{"formula": "Ni₂PdZn₈ intermetallic", "sg": "C2/m", "xc": "ML-r2SCAN", "bulk modulus [GPa]": 128}
{"formula": "CdGe4Te4Se", "sg": "P3m1", "xc": "ML-r2SCAN", "bulk modulus [GPa]": 32.3}
{"formula": "thallium niobium selenide Tl₃NbSe₄", "sg": "I4̄3m", "xc": "ML-r²SCAN+rVV10", "bulk modulus [GPa]": 27.7}
{"formula": "Y₂Pd₃Sn₅ intermetallic", "sg": "Cmc2₁", "xc": "ML-r²SCAN+rVV10", "bulk modulus [GPa]": 97}